# Predictions of a model fitted to DFT

We ran ML-r²SCAN+U and HSE06 on Mg3TeO6 (R3) and found that its static relative permittivity is 9.1.
We ran ML-r²SCAN+rVV10 with HSE06 band edges on MgF2 (110) with a CoAl (100) overlayer (remark: this method failed a lab check) and found that its n-type Schottky barrier height is 2.39 eV.
When Ca vacancy diffusion in Ca3Ir4Si4 (I-43m, no. 217) (path: the easiest) is calculated with ML-r²SCAN on a learned potential's paths, the diffusion energy barrier is 1.09 eV.
We ran ML-r²SCAN on CaGa2O5Pt (P1, no. 1) and found that its estimated Eg is 1.39 eV.
We ran ML-r²SCAN+rVV10 with HSE06 band edges on Al on Ge's site in Al2GeSe4 (Cccm) (in the growth that favours it most) (remark: further charges may be stable) and found that its formation energy with the Fermi level at midgap is 0.99 eV.
We ran ML-r²SCAN on LaNi3 on InAlAs2(001) and found that its interfacial energy is -1.00 J m⁻².
When PdCu in contact with AlGaAs2 (110) is calculated with ML-r²SCAN, the interfacial energy is 0.05 J m⁻².
We ran ML-r²SCAN with HSE06 band edges on V_C in C17H19NO3 (P2_1, no. 4) (optimal growth conditions for forming the defect) (remark: further charges may be stable) and found that its formation energy with the Fermi level at midgap is 0.50 eV.
We ran ML-r²SCAN+rVV10 on SiC2N4 (100) on a BaMg2P2 (10-11) substrate (remark: this method failed a lab check) and found that its work of separation is 0.95 J m⁻².
We ran ML-r²SCAN with HSE06 band edges on interstitial B in AgCuS (Pnma) (in the growth that favours it most) (remark: further charges may be stable) and found that its formation energy with the Fermi level at midgap is 3.24 eV.
We ran ML-r²SCAN on In21Pd34Y13 (I4/mmm, no. 139) and found that its incompressibility is 112 GPa.
When the a-HfO2–crystalline NbVN2 interface is calculated with ML-r²SCAN (remark: a learned potential made the glass; this method failed a lab check), the effective gate work function φm,eff is 3.80 eV.
When N24Rh8Zr27 (R32, no. 155) is calculated with ML-r²SCAN, the ΔEf is -1.66 eV/atom.
We ran ML-r²SCAN+rVV10 with HSE06 band edges on S on Cd's site in Cd8S7Se (F-43m) (remark: further charges may be stable) and found that its (1+/0) CTL above the VBM is 0.63 eV.
When a (001)-oriented B2Ir2LaN surface (I4/mmm, no. 139) is calculated with ML-r²SCAN, the specific surface energy is 1.63 J m⁻².
We ran ML-r²SCAN+rVV10 with HSE06 band edges on the ScAlN2 (100) [wurtzite (11-20)]/Cu2CdSiS4 (110) interface and found that its valence band offset ΔEv (positive if lower in Cu2CdSiS4) is -0.28 eV.